InSnSe(0001) in P-3m1, No. 164; ML-r2SCAN+rVV10; surface energy per unit area: 0.13 J m⁻²
RbNp(SO4)2 in Pnnm, No. 58; ML-r2SCAN and HSE06; electronic contribution to the dielectric constant: 2.61
NH4Ac(C2O4)2·H2O in P2/c, No. 13; ML-r2SCAN+rVV10; average electron effective mass: 3.7 m_0
interface of BaGe0.5Hf0.5O3 with PbHfO3, (001) orientation, at the in-plane lattice constant of Ba0.5Pb0.5Sn0.5Ti0.5O3; an ML model of a dielectric-dependent hybrid + SOC (remark: this method failed a lab check); CBO (PbHfO3 − BaHf0.5Ge0.5O3): -1.88 eV